A fitted model's guesses for real and hypothetical materials (not simulated directly):

[ML-r2SCAN meta-GGA] orthorhombic Zr2HfO6 in #60, temperature: 300: mean lattice thermal conductivity with one isotope of each element at 300 K by the Boltzmann equation in r2SCAN = 5.7 W/(m K)
[ML-r2SCAN+rVV10 with HSE06 band edges] monoclinic ScAl3N4 (010) [wurtzite (11-20)]/rhombohedral LaAlO3 (0001) interface: valence offset (film less substrate) = 2.02 eV